a-SiO2–V3Ti interface
functional: ML-r2SCAN meta-GGA
remark: a learned potential made the glass
unrelaxed interfacial separation energy per unit area: 2.89 J/m2

a-HfO2–crystalline Hf3AlC4 interface
functional: ML-r2SCAN meta-GGA
remark: a learned potential made the glass
unrelaxed interfacial separation energy per unit area: 3.23 J/m2

a-ZrO2–crystalline YCoC2 interface
functional: ML-r2SCAN meta-GGA
remark: a learned potential made the glass
unrelaxed interfacial separation energy per unit area: 2.81 J/m2

a-Al2O3–Zr3Cd interface
functional: ML-r2SCAN meta-GGA
remark: a learned potential made the glass
unrelaxed interfacial separation energy per unit area: 2.04 J/m2

a-HfO2–Hf3Sc interface, with 7 interfacial O atoms per nm²
functional: ML-r2SCAN meta-GGA
remark: a learned potential made the glass
unrelaxed interfacial separation energy per unit area: 3.21 J/m2

a-Al2O3–crystalline Sc3TaC4 interface, with 2 interfacial O atoms per nm²
functional: ML-r2SCAN meta-GGA
remark: a learned potential made the glass
unrelaxed interfacial separation energy per unit area: 3.51 J/m2

Pt3Cr on amorphous Al2O3 with 7 O/nm² between them
functional: ML-r2SCAN meta-GGA
remark: a learned potential made the glass
unrelaxed interfacial separation energy per unit area: 1.95 J/m2

a-ZrO2–BaTl interface
functional: ML-r2SCAN meta-GGA
remark: a learned potential made the glass
unrelaxed interfacial separation energy per unit area: 2.21 J/m2

crystalline Zr3TaC4 on amorphous ZrO2 with 4.5 O/nm² between them
functional: ML-r2SCAN meta-GGA
remark: a learned potential made the glass
unrelaxed interfacial separation energy per unit area: 3.82 J/m2

crystalline Ru3Ti on amorphous HfO2 with 4.5 O/nm² between them
functional: ML-r2SCAN meta-GGA
remark: a learned potential made the glass
unrelaxed interfacial separation energy per unit area: 3.16 J/m2

a-ZrO2–Y3Tc interface
functional: ML-r2SCAN meta-GGA
remark: a learned potential made the glass
unrelaxed interfacial separation energy per unit area: 4.12 J/m2

a-Al2O3–largely disordered LaSr interface, with 4.5 interfacial O atoms per nm²
functional: ML-r2SCAN meta-GGA
remark: a learned potential made the glass
unrelaxed interfacial separation energy per unit area: 3.07 J/m2

a-ZrO2–Zr3Ti interface
functional: ML-r2SCAN meta-GGA
remark: a learned potential made the glass
unrelaxed interfacial separation energy per unit area: 4.36 J/m2

a-HfO2–largely disordered HfPt interface, with 2 interfacial O atoms per nm²
functional: ML-r2SCAN meta-GGA
remark: a learned potential made the glass
unrelaxed interfacial separation energy per unit area: 4.25 J/m2

a-Al2O3–Ag3Ir interface
functional: ML-r2SCAN meta-GGA
remark: a learned potential made the glass
unrelaxed interfacial separation energy per unit area: 0.61 J/m2

a-Al2O3–crystalline HfAlN2 interface
functional: ML-r2SCAN meta-GGA
remark: a learned potential made the glass
unrelaxed interfacial separation energy per unit area: 2.59 J/m2

a-HfO2–FeTi interface
functional: ML-r2SCAN meta-GGA
remark: a learned potential made the glass
unrelaxed interfacial separation energy per unit area: 3.56 J/m2

a-ZrO2–Ti3Cu interface
functional: ML-r2SCAN meta-GGA
remark: a learned potential made the glass
unrelaxed interfacial separation energy per unit area: 4.22 J/m2

Nb3Pd on amorphous SiO2
functional: ML-r2SCAN meta-GGA
remark: a learned potential made the glass
unrelaxed interfacial separation energy per unit area: 1.47 J/m2

a-ZrO2–largely disordered BaW interface
functional: ML-r2SCAN meta-GGA
remark: a learned potential made the glass
unrelaxed interfacial separation energy per unit area: 3.09 J/m2

largely disordered TaZn on amorphous Al2O3
functional: ML-r2SCAN meta-GGA
remark: a learned potential made the glass
unrelaxed interfacial separation energy per unit area: 2.65 J/m2

a-ZrO2–crystalline Ru3Pd interface, with 2 interfacial O atoms per nm²
functional: ML-r2SCAN meta-GGA
remark: a learned potential made the glass
unrelaxed interfacial separation energy per unit area: 1.79 J/m2

a-SiO2–crystalline TaNbC2 interface
functional: ML-r2SCAN meta-GGA
remark: a learned potential made the glass
unrelaxed interfacial separation energy per unit area: 0.95 J/m2

a-ZrO2–crystalline O interface
functional: ML-r2SCAN meta-GGA
remark: a learned potential made the glass
unrelaxed interfacial separation energy per unit area: 1.97 J/m2

a-ZrO2–largely disordered AlZr interface, with 4.5 interfacial O atoms per nm²
functional: ML-r2SCAN meta-GGA
remark: a learned potential made the glass
unrelaxed interfacial separation energy per unit area: 3.45 J/m2

a-HfO2–LaAu interface
functional: ML-r2SCAN meta-GGA
remark: a learned potential made the glass
unrelaxed interfacial separation energy per unit area: 2.78 J/m2

a-HfO2–W3Al interface
functional: ML-r2SCAN meta-GGA
remark: a learned potential made the glass
unrelaxed interfacial separation energy per unit area: 2.55 J/m2

a-HfSiO4–AlZr interface
functional: ML-r2SCAN meta-GGA
remark: a learned potential made the glass
unrelaxed interfacial separation energy per unit area: 1.76 J/m2

a-ZrO2–Hf3La interface
functional: ML-r2SCAN meta-GGA
remark: a learned potential made the glass
unrelaxed interfacial separation energy per unit area: 3.66 J/m2

a-HfSiO4–TiSi interface
functional: ML-r2SCAN meta-GGA
remark: a learned potential made the glass
unrelaxed interfacial separation energy per unit area: 1.49 J/m2

a-HfSiO4–crystalline ReRu interface
functional: ML-r2SCAN meta-GGA
remark: a learned potential made the glass
unrelaxed interfacial separation energy per unit area: 1.11 J/m2

a-SiO2–Sr3Al interface
functional: ML-r2SCAN meta-GGA
remark: a learned potential made the glass
unrelaxed interfacial separation energy per unit area: 2.85 J/m2